* BeBiGe [#12]: ML-r2SCAN formation energy 0.13 eV/atom
* IrMgRhSi [#216]: ML-PBEsol phonon-limited resistivity at 300 K 9.5 μΩ cm
* LaPd₃/GaP (110) Schottky contact: ML-r2SCAN with HSE06 band edges (remark: this method failed a lab check) electron barrier 1.32 eV
* amorphous Ge23As2Te31Se44: ML-r2SCAN+rVV10 (remark: a learned potential made the glass) formation energy -0.08 eV/atom
* Si₀.₈₅B₀.₁₅O₀.₂₃₁N₁.₁₂₉ glass: ML-r2SCAN+rVV10 (remark: a learned potential made the glass) formation energy -1.30 eV/atom
* La2Mg3Ga5 [P-4m2]: ML-r2SCAN plasma frequency 3.50 eV
* (0001) AlCNbZr surface [#164]: ML-r2SCAN adsorption energy of CO by r2SCAN -3.30 eV
* AmBiO₃ [#62], neutral missing oxygen atom (v_O), O-rich: ML-r2SCAN formation energy 3.59 eV